| Crystal | Functional | Remark | Separation work [J/m²] |
|---|---|---|---|
| Fm-3m RbBr(100) on Fm-3m CaS(100) | ML-r2SCAN+rVV10 | this method failed a lab check | 0.35 |
| Pd3B (001)/RuGe (100) | ML-r2SCAN+rVV10 | this method failed a lab check | 3.21 |
| Fm-3m ScSe(100) on P4/mmm TiAl(001), fit 4 | ML-r2SCAN+rVV10 | this method failed a lab check | 2.39 |
| Li2ZrF6 (10-10)/CaO (100) | ML-r2SCAN+rVV10 | this method failed a lab check | 0.58 |
| Ru7B3 (11-20)/Ni2B (101), coincidence cell 4 | ML-r2SCAN+rVV10 | this method failed a lab check | 5.09 |
| Fm-3m LaH2(111) on Fm-3m LuS(100) | ML-r2SCAN+rVV10 | this method failed a lab check | 1.03 |
| PbS (100)/BeF2 (10-11) | ML-r2SCAN+rVV10 | this method failed a lab check | 0.42 |
| Mo2N (001)/Ag3PO4 (100) | ML-r2SCAN+rVV10 | this method failed a lab check | 2.52 |
| BaNb4O6 (001)/CuBSe2 (103) | ML-r2SCAN+rVV10 | this method failed a lab check | 0.83 |
| Pt (111)/PbI2 (0001) [4H polytype], coincidence cell 2 | ML-r2SCAN+rVV10 | this method failed a lab check | 0.60 |
| Si (100)/YCuO2 (10-10) | ML-r2SCAN+rVV10 | this method failed a lab check | 1.48 |
| C2/c Pd5B2(100) on R-3m KErS2(10-14) | ML-r2SCAN+rVV10 | this method failed a lab check | 1.34 |
| Sr3V2O8 (0001)/rhombohedral Al2O3 (01-12), coincidence cell 2 | ML-r2SCAN+rVV10 | this method failed a lab check | 1.18 |
| Cmcm ZrGe2(001) on P63/mmc WSe2(0001) | ML-r2SCAN+rVV10 | this method failed a lab check | 0.43 |
| HfSe3 (101)/LaCd (100), coincidence cell 2 | ML-r2SCAN+rVV10 | this method failed a lab check | 2.85 |
| CsCuO (110)/c-BN (110) | ML-r2SCAN+rVV10 | this method failed a lab check | 0.29 |